# Properties predicted by machine learning for possibly hypothetical materials (not simulated directly)

Task: estimate the ML-r²SCAN result for the (120) face of CuSbSe in Pmn2_1, orthorhombic.
Answer: work function Φ 4.77 eV

Task: estimate the ML-r²SCAN result for the (111) face of CaFeBN in P4/nmm, tetragonal.
Answer: work function Φ 2.92 eV

Q: What does ML-r²SCAN give for the (103) surface of Y2HfPt9 in P4/mmm?
A: The work function Φ is 4.37 eV.

Task: estimate the ML-r²SCAN result for the (114) face of DyV2Ga4 in I4/mmm, tetragonal.
Answer: work function Φ 3.98 eV

Task: estimate the ML-r²SCAN result for the (100) face of Fe3Al2Ge in P4/mmm, tetragonal.
Answer: work function Φ 4.24 eV

Task: estimate the ML-r²SCAN result for the (01-12) face of Sc21Mo3N26 in R3, rhombohedral.
Answer: work function Φ 3.07 eV

Task: estimate the ML-r²SCAN result for the (010) face of SnPdPt3 in Cmcm, orthorhombic.
Answer: work function Φ 5.01 eV

Q: What does ML-r²SCAN give for the (0001) face of SrW5B18 in P3m1, trigonal?
A: The work function Φ is 3.03 eV.

Task: estimate the ML-r²SCAN result for the (111) face of SrAg2Mn2 in Pnma, orthorhombic.
Answer: work function Φ 3.19 eV

Q: What does ML-r²SCAN give for the (211) surface of Ag3GeTe4 in I-42m?
A: The work function Φ is 5.21 eV.

Task: estimate the ML-r²SCAN result for the (101) surface of CrZrGe in P4/nmm.
Answer: work function Φ 3.79 eV

Q: What does ML-r²SCAN give for the (01-12) face of Zr4P in P-3m1, trigonal?
A: The work function Φ is 3.66 eV.